amorphous HfScGeOx (Hf:Sc:Ge = 46:29:25) by ML-r2SCAN meta-GGA (remark: a learned potential made the glass) -> low-frequency dielectric constant 16.0
MnAl(101) surface [P4/mmm, tetragonal] by ML-r2SCAN meta-GGA -> work function φ 4.64 eV
β-Al0.5Ga1.5O3/β-Al0.5In0.25Ga1.25O3, pseudomorphic on β-Al1.25In0.5Ga0.25O3(−201) by an ML model of a dielectric-dependent hybrid + spin-orbit coupling (remark: this method failed a lab check) -> valence band offset (β-Al0.5Ga1.5O3 relative to β-Al0.5In0.25Ga1.25O3) -0.14 eV
LaCo2Ge2(112) surface [P4/nmm, tetragonal] by ML-r²SCAN+rVV10 -> work function φ 3.84 eV
amorphous SiO2/HfO2 with an oxide layer of 75% Nd and 25% Mo by ML-r2SCAN meta-GGA (remark: a learned potential made the glass; this method failed a lab check; the HfO2 is largely crystalline) -> ΔV_th -0.445 V
SnVO3F(101) surface [Pnma, orthorhombic], from the bulk band edges by ML-HSE06 hybrid DFT -> ionization energy 6.91 eV
Sr2Ge7Se16 [P-4b2, tetragonal], vacancy-mediated strontium self-diffusion, ion charge: 2, path: the easiest by ML-HSE06 on a learned potential's paths -> diffusion barrier 1.04 eV
NaY3Zn3In5Ag3 [P-62m, hexagonal] by ML-r2SCAN meta-GGA -> incompressibility 67 GPa